Task: estimate the ML-r²SCAN+rVV10 result for Rh(111) on Ta2O5(100).
Answer: interfacial spacing d 1.99 Å